Estimates, from a fitted model

Each compound, then its ML-estimated lattice contribution to the thermal conductivity [W/(m K)]
Bi1 Sn1 Te3 0.58
Pr0.89Ru4Sb11.5392P0.4808 1.65
CuIn0.8Al0.2Te2 3.63
La3Os (P42/mnm) 1.42
SbZrCo0.86Ir0.14 9.8
Ag2 Cs1 Sb1 0.419
Mg1 Pd2 Sb2 Ti1 3.20
Na4GeTe4 0.467